ML-HSE gives amorphous Te11Sb3Ge6S80 (remark: a learned potential made the glass) an estimated electronic band gap ignoring tail states of 2.44 eV.
ML-r2SCAN+U predicts that a neutral O monovacancy (VO) in Ca$_3$Pb$_2$O$_7$ in Cmc2$_1$, #36 (oxygen chemical potential at its upper limit) has a defect formation energy of 2.04 eV.
ML-r2SCAN+rVV10 gives the ML hafnium disulfide/bismuth(0001) interface an unrelaxed work of separation W$_{sep}$ of 0.29 J m⁻².
ML-r²SCAN gives Ag$_{15}$Ga$_4$Sn in P4/mmm, #123 an estimated energy gap of 0.00 eV.
ML-r2SCAN+rVV10 gives 2L-BiGeTe$_3$ (remark: this method failed a lab check) a W$_{sep}$ of 0.291 J m⁻².
ML-r2SCAN+rVV10 with HSE06 band edges gives monolayer SnSe on Pd(110) (remark: this method failed a lab check) a φ$_{Bn}$ of 0.75 eV.
an ML model of the study of a defect (r2SCAN, against HSE06's band edges) predicts that F at the Se position (FSe) in MnZrSe$_3$ in P-1, #2 (remark: further charges may be stable) has a defect formation energy (DFE) with E$_F$ at the center of the band gap, under defect-favoring growth conditions of 0.69 eV.
ML-HSE predicts that amorphous silicon aluminum yttrium oxide (Al/(Si+Al+Y) = 0.34, Y/(Si+Al+Y) = 0.08) (remark: a learned potential made the glass) has an estimated band gap including tail states of 5.80 eV.
ML-HSE predicts that Hf$_7$CeO$_{16}$ in P1, #1 has an electronic part of the relative permittivity (ε$_{el}$) of 4.61.
ML-r2SCAN+rVV10 gives bilayer FeCoTe4 (remark: this method failed a lab check) a W$_{sep}$ of 0.566 J m⁻².
ML-r²SCAN gives crystalline NiAg deposited on a-Al$_2$O$_3$ (remark: a learned potential made the glass; this method failed a lab check) an effective workfunction Φ$_{eff}$ of 4.51 eV.
ML-r²SCAN gives MgSeO$_3$ in P2$_1$, #4 an electron effective mass of 2.36 mₑ.